At the ML-r2SCAN+U+rVV10 level, triclinic Bi1 Cl6 Pb1 Rb1 (P1̄) shows a heat of formation of -1.5 eV atom⁻¹. At the ML-r2SCAN0 level, orthorhombic Cd2 Ga2 O5 (Pbca) shows a heat of formation of -1.7 eV atom⁻¹. According to ML-r2SCANh, TiSn2GeCl6F6 (P-1) has a heat of formation of -2.2 eV atom⁻¹. According to ML-DFT-r2SCAN, Ba3MgRh2O9 (P63/mmc) has a heat of formation of -2.1 eV atom⁻¹. At the ML-r2SCAN+U level, monoclinic Ni5 O8 Rh2 (P2₁) shows a heat of formation of -1.1 eV atom⁻¹. At the ML-DFT-r2SCAN level, Sr8AcLa7Al16 (P21/m) shows a heat of formation of -0.3 eV atom⁻¹. According to ML-DFT-r2SCAN, hexagonal Cr1 Ge3 Pr1 (P6₃/mmc) has a heat of formation of -0.5 eV atom⁻¹. At the ML-DFT-HSE06 level, monoclinic Al1 Cu1 Hg2 P4 (P2/c) shows a heat of formation of -0.1 eV atom⁻¹. According to ML-DFT-r2SCAN, tetragonal ordered AuIn₁.₅Ga₀.₅ (P4̄m2) has a heat of formation of -0.3 eV atom⁻¹. At the ML-DFT-r2SCAN level, Al5N (R-3m) shows a heat of formation of -0.3 eV atom⁻¹. At the ML-r2SCAN+rVV10 level, orthorhombic Ge9 Pb3 S4 Se8 (P2₁2₁2₁) shows a heat of formation of -0.3 eV atom⁻¹. According to ML-DFT-r2SCAN, tetragonal Ag8 F26 In1 Rh3 Sn3 (P4₂nm) has a heat of formation of -1.8 eV atom⁻¹.